Estimated by a model fitted to DFT

AlB2-type YbSi2 (10-11) on top of rhombohedral Bi2Te2S (0001) | estimated r²SCAN+rVV10 (remark: this method failed a lab check: work of separation) | work of separation: 0.57 J/m^2
cubic LaPt2 (111) on top of β-Co (111) | estimated r²SCAN+rVV10 | work of separation: 2.97 J/m^2
Fm-3m PtIn2(111) on C2/m Ni3Sn4(20-1) | estimated r²SCAN+rVV10 | work of separation: 1.66 J/m^2
Fe2P-type Pd2Si (11-21) on top of trigonal GeO2 (01-11) | estimated r²SCAN+rVV10 (remark: this method failed a lab check: work of separation) | work of separation: 2.03 J/m^2
hexagonal Zr (10-10) on top of cubic LaSn3 (100) | estimated r²SCAN+rVV10 | work of separation: 2.86 J/m^2
hexagonal WC (10-10) on top of hexagonal CuScO2 (11-20) | estimated r²SCAN+rVV10 (remark: this method failed a lab check: work of separation) | work of separation: 1.37 J/m^2
orthorhombic ZrPtGe (001) on top of cubic Pd3Sn (110) | estimated r²SCAN+rVV10 | work of separation: 3.3 J/m^2
hexagonal Ti2InN (0001) on top of rhombohedral KLaO2 (10-14) | estimated r²SCAN+rVV10 (remark: this method failed a lab check: work of separation) | work of separation: 0.77 J/m^2
body-centered cubic Li (110) on top of Nowotny–Juza LiZnP (110) | estimated r²SCAN+rVV10 (remark: this method failed a lab check: work of separation) | work of separation: 1.1 J/m^2
cubic HfRu (100) on top of tetragonal ZrS (001) | estimated r²SCAN+rVV10 | work of separation: 2.42 J/m^2
trigonal MgCl2 (0001) on top of rhombohedral Bi2Te2S (0001) | estimated r²SCAN+rVV10 | work of separation: 0.18 J/m^2
L12 VRh3 (100) on top of cubic ZrO2 (110) | estimated r²SCAN+rVV10 (remark: this method failed a lab check: work of separation) | work of separation: 2.32 J/m^2